Estimated by a model fitted to DFT

surrogate r2SCAN+rVV10 gives LaMg2 (111)/ScPt3 (111) a work of separation of 3.16 J m-2.
surrogate r2SCAN+rVV10 predicts that BiTi8O7 (010)/MoP (10-11) has a work of separation of 2.73 J m-2.
surrogate r2SCAN+rVV10 gives CuAl2 (110)/InSe (0001) (P63/mmc) (remark: this method failed a lab check: work of separation) a work of separation of 0.47 J m-2.
surrogate r2SCAN+rVV10 predicts that PtSb (10-11)/CoPt (100) has a work of separation of 2.92 J m-2.
surrogate r2SCAN+rVV10 gives the K (110)/MoN (0001) (δ-MoN structure) interface (remark: this method has passed no lab check, and failed one on pairs that react) a work of separation of 1.56 J m-2.
surrogate r2SCAN+rVV10 gives I41/amd Mo2N(101) on Im-3m Ta(110) a work of separation of 4.72 J m-2.
surrogate r2SCAN+rVV10 predicts that Pnma LaRhO3(110) on P-6m2 GaSe(0001) has a work of separation of 0.48 J m-2.
surrogate r2SCAN+rVV10 predicts that Ir (110)/BaPd (010) has a work of separation of 2.41 J m-2.
surrogate r2SCAN+rVV10 gives CaZrO3 (100)/Rb2Se (110) a work of separation of 0.88 J m-2.
surrogate r2SCAN+rVV10 gives YRh2 (100)/HfSe3 (101) (remark: this method failed a lab check: work of separation) a work of separation of 2.81 J m-2.
surrogate r2SCAN+rVV10 predicts that HfB2 (0001)/AlTi4N3 (0001) has a work of separation of 8.84 J m-2.
surrogate r2SCAN+rVV10 predicts that CaPtO3 (110)/PbF2 (110) has a work of separation of 1.25 J m-2.